Neural-network predictions for possibly hypothetical materials

Q: What does ML-r²SCAN give for Ge2Ni3Au9 (Cmcm, #63)?
A: The bulk modulus is 142 GPa.